Ir4Co3Fe(101) surface [I4/mmm]
functional: ML-DFT-r2SCAN
work function φ: 4.66 eV

In2Rh3Ca(111) surface [P4/mmm]
functional: ML-DFT-PBEsol
work function φ: 3.89 eV

CoPtGa2Te6 [P-3m1], (0001) surface
functional: ML-r²SCAN+rVV10
work function φ: 4.88 eV

LaPbS(111) surface [Pmmn]
functional: ML-r²SCAN+rVV10
work function φ: 3.12 eV